Task: estimate the ML-r²SCAN+U result for SiTa7O12 (Im-3).
Answer: compression modulus 203 GPa

Q: What does ML-r2SCAN give for AlTiTaO6 (C2)?
A: The compression modulus is 222 GPa.